ML estimates for known or invented materials:

Pb/ZnTe(110) Schottky contact by ML-r²SCAN -> interface energy E_int 0.3 J/m^2